crystal  space group  case  theory  remark  result
Fe0.47Co0.28Ta0.15Si0.1 amorphous alloy  -  -  ML-r2SCAN meta-GGA  a learned potential made the glass  formation energy 0.0 eV/atom
Ga4La3(10-10) slab  R-3  -  ML-r2SCAN meta-GGA  -  surface energy 0.9 J/m²
RhSnY2Li2Cl13  C2  -  ML-r2SCAN+rVV10  -  hole mass 4 m_e
BaAg2GeTeSe3  P1  -  ML-r2SCAN and r2SCAN+rVV10  -  static dielectric constant 14
Al3Sc(111)–LaOCl(001) (matlockite type) interface  -  -  ML-r2SCAN+rVV10 with HSE06 band edges  -  electron barrier 1.6 eV
Al2Pd9Cr  P4/mmm  -  ML-r2SCAN meta-GGA  -  predicted band gap 0.0 eV
InCu2SeS2(010) slab  Cc  -  ML-r2SCAN+rVV10  -  work function 5.6 eV
InSb0.1875As0.8125/Ga0.375In0.625As heterojunction, strained to In0.75Al0.25As (001)  -  -  ML-HSE06 + SOC  this method failed a lab check  electron barrier from the first layer into the second 0.0 eV
P42/mnm TaO2(100) on P42/mnm SnO2(110)  -  -  ML-r2SCAN+rVV10  this method failed a lab check  work of separation 2.1 J/m²
ZnCd2I6  Cm  -  ML-r2SCAN and r2SCAN+rVV10  -  electronic permittivity 4.3
phosphorus  Cmce  dilute limit of Zn doping  ML-r2SCAN+rVV10  -  heat of solution from its element 0.6 eV
amorphous silicon yttrium oxynitride (Y/(Si+Y) = 0.13, N/(N+O) = 0.09)  -  -  ML-r2SCAN meta-GGA  a learned potential made the glass  formation energy -2.8 eV/atom